Machine-learning estimates, not calculations

| formula | theory | remark | work of separation [J/m²] |
|---|---|---|---|
| Im-3m Li(111) on Fm-3m Th(111) | ML-predicted r²SCAN+rVV10 | - | 1.29 |
| cubic KTaO<sub>3</sub> (110)/cubic SiC<sub>2</sub>N<sub>4</sub> (110) junction | ML-predicted r²SCAN+rVV10 | - | 0.69 |
| cubic Cu (110)/cubic Ti<sub>3</sub>AlC (100) junction | ML-predicted r²SCAN+rVV10 | - | 3.23 |
| rhombohedral As (0001)/cubic LaMg<sub>3</sub> (100) junction | ML-predicted r²SCAN+rVV10 | - | 1.55 |
| tetragonal TaNi<sub>2</sub> (112)/hexagonal Ti<sub>3</sub>Al (10-10) junction | ML-predicted r²SCAN+rVV10 | - | 4.75 |
| Bi (0001) deposited on CuAl2-type Ta<sub>2</sub>B (101) | ML-predicted r²SCAN+rVV10 | this method has passed no lab check, and failed one on pairs that react | 2.01 |
| Os(0001) on LaScO3(001) (orthorhombic perovskite structure) | ML-predicted r²SCAN+rVV10 | this method failed a lab check: a work of adhesion's change between two substrates | 1.65 |
| P6/mmm CoSn(20-21) on R-3c Ga2O3(10-11) | ML-predicted r²SCAN+rVV10 | this method failed a lab check: work of separation | 1.56 |
| P6/mmm NbAu2(11-20) on P-3m1 Ta2C(01-11) | ML-predicted r²SCAN+rVV10 | - | 3.66 |
| cubic Co<sub>2</sub>MnSi (111)/tetragonal CuGaSe<sub>2</sub> (110) junction | ML-predicted r²SCAN+rVV10 | this method failed a lab check: work of separation | 2.12 |
| cubic ZnS (110)/SiC (110) [F-43m] junction | ML-predicted r²SCAN+rVV10 | - | 1.55 |
| Ce (001) deposited on Ti-terminated orthorhombic perovskite-type CaTiO<sub>3</sub> (010) | ML-predicted r²SCAN+rVV10 | this method failed a lab check: a work of adhesion's change between two substrates | 2.29 |